Estimated by a model fitted to DFT

Formula, Theory, Remark, Work of separation [J/m²]
I-43d Y2C3(100) on P-1 Nb2Se9(001), ML-predicted r²SCAN+rVV10, this method failed a lab check: work of separation, 2.51
Ti(10-10) grown on MnTe(10-10), ML-predicted r²SCAN+rVV10, this method failed a lab check: work of separation, 2.33
Pt(110) grown on Si(100), ML-predicted r²SCAN+rVV10, this method failed a lab check: work of separation, 4.69
FePt(001) grown on HfN(100), ML-predicted r²SCAN+rVV10, -, 2.84